interface of Mg0.6875Cd0.3125S with GaAs (substrate: InP(001))
functional: ML-HSE06 with spin–orbit coupling
remark: this method failed a lab check
conduction-band edge of GaAs above that of Cd0.3125Mg0.6875S: -0.46 eV

ZnSe/AlAs0.75Sb0.25 on GaAs(001)
functional: ML-HSE06 with spin–orbit coupling
remark: this method failed a lab check
conduction-band edge of AlAs0.75Sb0.25 above that of ZnSe: 0.07 eV

interface of AlSb0.9375P0.0625 with InSb (substrate: InP(110))
functional: ML-HSE06 with spin–orbit coupling
remark: this method failed a lab check
conduction-band edge of InSb above that of AlP0.0625Sb0.9375: -0.45 eV

interface of Ga0.5In0.5As with AlSb (substrate: InP0.4375Sb0.5625(001))
functional: ML-HSE06 with spin–orbit coupling
remark: this method failed a lab check
conduction-band edge of AlSb above that of In0.5Ga0.5As: 1.40 eV

interface of Ga0.125Al0.875Sb with InAs (substrate: InP(001))
functional: ML-HSE06 with spin–orbit coupling
remark: this method failed a lab check
conduction-band edge of InAs above that of Al0.875Ga0.125Sb: -1.05 eV

interface of Ga0.75Al0.25As with Ga0.625Al0.375P (substrate: Al0.375Ga0.625As(001))
functional: ML-HSE06 with spin–orbit coupling
remark: this method failed a lab check
conduction-band edge of Al0.375Ga0.625P above that of Al0.25Ga0.75As: -0.24 eV

interface of Ga0.6875Al0.3125As with In0.1875Al0.0625Ga0.75As0.875Sb0.125 (substrate: AlAs0.5P0.5(110))
functional: ML-HSE06 with spin–orbit coupling
remark: this method failed a lab check
conduction-band edge of In0.1875Al0.0625Ga0.75As0.875Sb0.125 above that of Al0.3125Ga0.6875As: -0.35 eV

interface of Al0.1875In0.8125P with ZnSe (substrate: In0.0625Al0.9375As(001))
functional: ML-HSE06 with spin–orbit coupling
remark: this method failed a lab check
conduction-band edge of ZnSe above that of In0.8125Al0.1875P: 0.03 eV

interface of Mg0.375Hg0.625Se with In0.5Al0.5As0.4375P0.5625 (substrate: InP(001))
functional: ML-HSE06 with spin–orbit coupling
remark: this method failed a lab check
conduction-band edge of In0.5Al0.5As0.4375P0.5625 above that of Hg0.625Mg0.375Se: 1.11 eV

In0.875Ga0.125As/GaP on GaAs(001)
functional: ML-HSE06 with spin–orbit coupling
remark: this method failed a lab check
conduction-band edge of GaP above that of In0.875Ga0.125As: 0.63 eV

ZnTe/Hg0.4375Mg0.5625Se on InP(001)
functional: ML-HSE06 with spin–orbit coupling
remark: this method failed a lab check
conduction-band edge of Hg0.4375Mg0.5625Se above that of ZnTe: -1.44 eV

interface of AlSb0.5625As0.4375 with InP (substrate: GaSb(001))
functional: ML-HSE06 with spin–orbit coupling
remark: this method failed a lab check
conduction-band edge of InP above that of AlAs0.4375Sb0.5625: -0.65 eV

interface of MgTe0.125S0.875 with InP0.1875As0.8125 (substrate: InP(001))
functional: ML-HSE06 with spin–orbit coupling
remark: this method failed a lab check
conduction-band edge of InAs0.8125P0.1875 above that of MgS0.875Te0.125: -1.25 eV

interface of GaP0.75As0.25 with Cd0.4375Zn0.5625S (substrate: GaAs0.3125P0.6875(001))
functional: ML-HSE06 with spin–orbit coupling
remark: this method failed a lab check
conduction-band edge of Zn0.5625Cd0.4375S above that of GaAs0.25P0.75: -0.51 eV

Si0.9375Sn0.0625/Ge on Si0.21875Ge0.78125(001)
functional: ML-HSE06 with spin–orbit coupling
remark: this method failed a lab check
conduction-band edge of Ge above that of Si0.9375Sn0.0625: 0.60 eV

interface of Ga0.6875In0.3125As with In0.4375Al0.5625As0.625P0.375 (substrate: InP(001))
functional: ML-HSE06 with spin–orbit coupling
remark: this method failed a lab check
conduction-band edge of In0.4375Al0.5625As0.625P0.375 above that of In0.3125Ga0.6875As: 0.73 eV

interface of Ga0.5625In0.4375As with Cd0.875Hg0.125S (substrate: In0.5Ga0.5P0.5Sb0.5(001))
functional: ML-HSE06 with spin–orbit coupling
remark: this method failed a lab check
conduction-band edge of Hg0.125Cd0.875S above that of In0.4375Ga0.5625As: 0.05 eV

interface of Ga0.1875In0.8125As with Hg0.0625Zn0.875Cd0.0625Se0.4375Te0.5625 (substrate: InP(001))
functional: ML-HSE06 with spin–orbit coupling
remark: this method failed a lab check
conduction-band edge of Hg0.0625Zn0.875Cd0.0625Se0.4375Te0.5625 above that of In0.8125Ga0.1875As: 0.93 eV

interface of Ge0.875Si0.125 with Ge (substrate: GaAs(110))
functional: ML-HSE06 with spin–orbit coupling
remark: this method failed a lab check
conduction-band edge of Ge above that of Si0.125Ge0.875: 0.01 eV

Cd0.5Mg0.5Se/In0.75Al0.25P on GaAs(001)
functional: ML-HSE06 with spin–orbit coupling
remark: this method failed a lab check
conduction-band edge of In0.75Al0.25P above that of Cd0.5Mg0.5Se: 0.32 eV

interface of Ga0.5625In0.4375Sb with GaSb0.4375As0.5625 (substrate: In0.125Al0.875Sb(001))
functional: ML-HSE06 with spin–orbit coupling
remark: this method failed a lab check
conduction-band edge of GaAs0.5625Sb0.4375 above that of In0.4375Ga0.5625Sb: -0.41 eV

Si0.28125Ge0.71875/In0.25Al0.75As0.3125P0.6875 on GaAs(001)
functional: ML-HSE06 with spin–orbit coupling
remark: this method failed a lab check
conduction-band edge of In0.25Al0.75As0.3125P0.6875 above that of Si0.28125Ge0.71875: -0.01 eV

interface of AlSb0.625As0.375 with AlAs (substrate: GaSb(001))
functional: ML-HSE06 with spin–orbit coupling
remark: this method failed a lab check
conduction-band edge of AlAs above that of AlAs0.375Sb0.625: -0.37 eV

interface of Zn0.25Mg0.75Se0.625Te0.375 with MgSe (substrate: InP(001))
functional: ML-HSE06 with spin–orbit coupling
remark: this method failed a lab check
conduction-band edge of MgSe above that of Zn0.25Mg0.75Se0.625Te0.375: 0.01 eV